Predictions of a model fitted to DFT

| compound | symmetry | method | SOC-induced valence-band spin splitting [meV] |
|---|---|---|---|
| Li2O2 | I4_1/acd | ML-r²SCAN+SOC | 0.00 |
| BaWS2F4 | P2/c | ML-r²SCAN+SOC | 0.00 |
| AgMg2ScS4 | Cmmm | ML-r²SCAN+SOC | 0.00 |
| SPtAu2O4 | P2/m | ML-r²SCAN+SOC | 0.00 |
| C9H6O2 | P-1 | ML-r²SCAN+SOC | 0.00 |
| Si3As2O6 | C2/m | ML-r²SCAN+SOC | 0.00 |
| Tl3Zn3P13 | R-3m | ML-r²SCAN+SOC | 0.00 |
| Tl2HgSnSe4 | I-4 | ML-r²SCAN+SOC | 0.99 |
| Zn2TeS | P-1 | ML-r²SCAN+SOC | 0.00 |
| C6H5POS | P2_12_12_1 | ML-r²SCAN+SOC | 0.03 |
| Al3Ga5O12 | Ia-3d | ML-r²SCAN+SOC | 0.00 |
| Mn(IO3)2 | P2_1 | ML-r²SCAN+SOC | 18.85 |
| Zn3B7O13H | R3c | ML-r²SCAN+SOC | 0.01 |
| Cd2YNbO6 | P2 | ML-r²SCAN+SOC | 6.64 |
| Ra2GdAmO6 | Cc | ML-r²SCAN+SOC | 5.59 |
| C2H6NO4RbS2 | P2_1/c | ML-r²SCAN+SOC | 0.00 |
| Cs2SrZnP2 | P2_1 | ML-r²SCAN+SOC | 0.96 |
| RbAsSbS2 | P3 | ML-r²SCAN+SOC | 3.35 |
| K3Na2Tl9In3Br17 | P-1 | ML-r²SCAN+SOC | 0.00 |
| K2AuI5 | I4mm | ML-r²SCAN+SOC | 28.14 |
| Rb3RhSe16 | Fd-3 | ML-r²SCAN+SOC | 0.00 |
| HfNiGe | F-43m | ML-r²SCAN+SOC | 2.39 |
| Na2(OH)Cl | P21/m | ML-r²SCAN+SOC | 0.00 |
| TbHf2AgSe7 | C2/c | ML-r²SCAN+SOC | 0.00 |